This document contains no calculations or measurements, only machine-learned estimates of what each named method would give. Some random noise has been added.

We consider P substituting for As neighboring Sn substituting for In in CuAu-I ordered InGaAs2 (an ordered alloy), for which the ML-predicted DFT-HSE06 binding energy (positive if they attract) (between neutral defects) is about 0.1 eV.
ML-predicted DFT-r2SCAN | Ru(0001) in contact with In$_2$O$_3$(0001) (corundum structure) across an interface containing fluorine at an areal density of 11.5 nm^-2 (remark: not checked against measurements) | work of separation | 0.5 J m-2
ML-predicted DFT-r2SCAN puts the relaxed separation work (lower of the values for leaving the impurity on the film or on the substrate) for an interface holding chlorine at 0.44 monolayer coverage between Ta(110) and Sc$_2$O$_3$(110) (bixbyite type) (remark: not checked against measurements) at 0.1 J m-2.
The value we adopt for the ML-predicted DFT-r2SCAN segregation energy (final minus initial energy as the dopant leaves the semiconductor interior for the best interface site) of interstitial silver at the boundary between SiGe(100) and a film of Y (remark: an idealized interface) is -3.0 eV.
For reference, the ML-predicted DFT-HSE06 Eb for neutral defects (positive = bound) for a titanium substitutional neighboring a molybdenum substitutional in diamond cubic silicon is 1.69 eV.
ML-predicted DFT-r2SCAN relaxed separation work for the interface between Mo(110) and Nb$_2$O$_5$(111) (B-type pentoxide type) containing carbon at a coverage of 0.86 ML (remark: not checked against measurements): 0.4 J m-2.
Next is Ti(0001) on ZnF$_2$(100) (rutile type) with 0.80 ML of phosphorus where the two meet (remark: this method has passed no lab check, and failed one on pairs that react), where ML-predicted r2SCAN+rVV10 puts the relaxed work of separation (impurity left on the energetically preferred surface) at 0.9 J m-2.
For the complex formed by a Cr interstitial defect and an Au substitutional on Ga in CuAu-I ordered In$_{0.5}$Ga$_{0.5}$As (No. 115, alloy in an ordered configuration), the binding energy E$_b$ for neutral pair from neutral constituents (energy cost of separating the pair) at the ML-predicted DFT-HSE06 level of theory is 1.67 eV.
Result for O on As's site next to interstitial Nb in zinc-blende GaAs (F-43m), ML-predicted DFT-HSE06 level, E_bind (neutral pair from neutral constituents, positive = bound): about 2.0 eV.
